Estimates from a network trained on simulations for real and hypothetical materials

Task: estimate the ML-DFT-r2SCAN result for BiPd₂Rh in P4/mmm, tetragonal.
Answer: incompressibility 166 GPa

Task: estimate the ML-DFT-r2SCAN result for Nb2Mo3Ru in P63/mmc.
Answer: incompressibility 249 GPa

Task: estimate the ML-DFT-r2SCAN result for B₄O₃N₂ in Fmm2, orthorhombic.
Answer: incompressibility 83 GPa

Q: What does ML-DFT-r2SCAN give for PtY₅Se₄ in I4/mmm, tetragonal?
A: The incompressibility is 79 GPa.

Task: estimate the ML-DFT-r2SCAN result for Al₃GaBa in Cmmm, orthorhombic.
Answer: incompressibility 53 GPa

Q: What does ML-DFT-r2SCAN give for La2Pd2SbP in P-6m2?
A: The incompressibility is 94 GPa.

Task: estimate the ML-DFT-PBEsol result for GaZnTi₂ in Pmma, orthorhombic.
Answer: incompressibility 124 GPa

Task: estimate the ML-DFT-r2SCAN result for In₅Nb₂DyO₁₃ in Pmma, orthorhombic.
Answer: incompressibility 167 GPa

Q: What does ML-r2SCAN+rVV10 give for SrNi4Bi12 in Im-3?
A: The incompressibility is 70 GPa.

Task: estimate the ML-r2SCAN+rVV10 result for C₅H₅Br₂N in Pca2₁, orthorhombic.
Answer: incompressibility 13 GPa

Q: What does ML-DFT-r2SCAN give for Er₂Re₃Si₅Ir₆Ru₃ in P4/mnc, tetragonal?
A: The incompressibility is 255 GPa.

Task: estimate the ML-r2SCAN+rVV10 result for GaCdPS in I2₁2₁2₁, orthorhombic.
Answer: incompressibility 73 GPa

Task: estimate the ML-r2SCAN+rVV10 result for Ag₂PdSr₂Ge₂ in R3̄m, rhombohedral.
Answer: incompressibility 55 GPa

Task: estimate the ML-r2SCAN+U result for Co3Fe7TaO16 in P63mc.
Answer: incompressibility 180 GPa

Task: estimate the ML-DFT-r2SCAN result for V₂MnN₃ in Immm, orthorhombic.
Answer: incompressibility 247 GPa

Q: What does ML-r2SCAN+rVV10 give for Mg₅P₂I₄ in Pm, monoclinic?
A: The incompressibility is 25 GPa.